At the ML-r2SCAN+rVV10 level, MoSSe monolayer (S side down) in contact with ZrSiS shows a Wad (unrelaxed) of 0.3 J m-2.